Formula, Symmetry, Case, Functional, Remark, Result
Ba2Ga2SbAs4Ru, Fmmm, -, ML-r2SCAN+rVV10, -, free-carrier plasma frequency 2.8 eV
"amorphous arsenic-tellurium-sulfur (20 at.% As, 12 at.% Te and 68 at.% S)", -, -, an ML model of a learned potential, -, ρ_mass 3.1 g/cm3
NbP2 (niobium diphosphide), I4/mmm, -, ML-DFT-r2SCAN, without LO-TO splitting, highest-frequency Γ mode without LO–TO splitting 414 cm-1
AgInSe2 (AISe), I-42d, hydrogen in an interstitial position, "an ML model of the study of a defect (r2SCAN, against HSE06's band edges)", further charges may be stable, ΔEf of the defect at midgap under optimal growth conditions for its formation 1.2 eV
Al2 Au2 C1 Nb2, P-3m1, -, ML-DFT-r2SCAN, -, shear modulus G 64 GPa
RuAl(110) on HfSiO4(100), -, -, ML-r2SCAN+rVV10 with HSE06 band edges, -, Schottky barrier height for electrons 2.7 eV
Cu2SiO4, Pnma, "Cu and Si on each other's sites, charge: 0", ML-r2SCAN+U, -, swap energy ΔE_swap for two nearby atoms 3.1 eV
Zn3P2S8, C2, (100) surface, ML-DFT-r2SCAN, -, E_vac − E_VBM 6.3 eV